Task: estimate the ML-r²SCAN+rVV10 result for CsVSn3Te4S4 (P1).
Answer: mean electron effective mass 2.40 electron masses

Task: estimate the ML-r²SCAN+rVV10 result for LaH7C3SeBr2N6 (P1).
Answer: mean electron effective mass 8.6 electron masses

Q: What does ML-r2SCAN give for NaScTi2O6 (R3)?
A: The mean electron effective mass is 5.8 electron masses.

Q: What does ML-r²SCAN+rVV10 give for Hg2SBrCl (C2/m)?
A: The mean electron effective mass is 0.31 electron masses.

Task: estimate the ML-r²SCAN+rVV10 result for C18H30N4O8S2 (P-1).
Answer: mean electron effective mass 7.1 electron masses

Task: estimate the ML-r²SCAN+rVV10 result for Al5As3Se3 (Cm).
Answer: mean electron effective mass 0.37 electron masses

Task: estimate the ML-r2SCAN result for Ca2B2S5 (P41212).
Answer: mean electron effective mass 1.42 electron masses

Task: estimate the ML-r²SCAN+rVV10 result for La11H25C10N3O7 (P21).
Answer: mean electron effective mass 7.7 electron masses

Task: estimate the ML-r²SCAN+U result for CuZnBiO6 (P31c).
Answer: mean electron effective mass 1.28 electron masses

Task: estimate the ML-r2SCAN result for Rb2AlH5 (P4/mmm).
Answer: mean electron effective mass 0.49 electron masses

Q: What does ML-r²SCAN+U give for FeV(BO3)2 (P21/c)?
A: The mean electron effective mass is 12.2 electron masses.

Q: What does ML-r2SCAN give for AgF3 (Cmce)?
A: The mean electron effective mass is 1.17 electron masses.

Q: What does ML-r²SCAN+rVV10 give for KAg2IrCl6 (R-3m)?
A: The mean electron effective mass is 1.38 electron masses.

Q: What does ML-r²SCAN+U give for Mg3FeGe2O8 (Pmc21)?
A: The mean electron effective mass is 0.40 electron masses.

Task: estimate the ML-r²SCAN+rVV10 result for WSeO (P-6m2).
Answer: mean electron effective mass 0.46 electron masses

Task: estimate the ML-r²SCAN+rVV10 result for Cs5NaBr6 (P21).
Answer: mean electron effective mass 0.38 electron masses

Q: What does ML-r2SCAN give for Sr4Li4O11 (Pm)?
A: The mean electron effective mass is 1.39 electron masses.

Task: estimate the ML-r²SCAN+rVV10 result for CuSe6Br2 (P-1).
Answer: mean electron effective mass 4.4 electron masses

Q: What does ML-r2SCAN give for Cu7GaAl6O14 (P-1)?
A: The mean electron effective mass is 0.83 electron masses.

Task: estimate the ML-r²SCAN+rVV10, without spin-orbit coupling, over all directions result for KGeO2 (P21/c).
Answer: mean electron effective mass 1.36 electron masses

Q: What does ML-r²SCAN+rVV10 give for Si6H9O9Cr3 (P312)?
A: The mean electron effective mass is 4.9 electron masses.

Task: estimate the ML-r²SCAN+rVV10 result for Sn(CO3)2 (P-1).
Answer: mean electron effective mass 0.88 electron masses

Q: What does ML-r²SCAN+U give for LiNi2AlO6 (I222)?
A: The mean electron effective mass is 2.07 electron masses.

Task: estimate the ML-r²SCAN+rVV10 result for La3CoO6 (Cmc21).
Answer: mean electron effective mass 29 electron masses

Q: What does ML-r²SCAN+U give for Li2FeTiO4 (P42/nnm)?
A: The mean electron effective mass is 1.12 electron masses.

Task: estimate the ML-r²SCAN+rVV10 result for CsLiSnBr6 (C2/m).
Answer: mean electron effective mass 1.15 electron masses

Task: estimate the ML-r2SCAN result for BaLa2O4 (Pnma).
Answer: mean electron effective mass 0.85 electron masses

Q: What does ML-HSE06+SOC give for Hg4SeS3 (Pmn21)?
A: The mean electron effective mass is 0.056 electron masses.

Q: What does ML-r²SCAN+U give for Rb2NbBr4Cl2 (P21)?
A: The mean electron effective mass is 3.4 electron masses.

Task: estimate the ML-r²SCAN+rVV10 result for Zn2PAt (I-42d).
Answer: mean electron effective mass 0.128 electron masses

Task: estimate the ML-r²SCAN+rVV10 result for Na2Ca3Cl8 (C2/m).
Answer: mean electron effective mass 0.56 electron masses

Task: estimate the ML-r²SCAN+rVV10 result for Cs2BaPbBr6 (P21/c).
Answer: mean electron effective mass 0.91 electron masses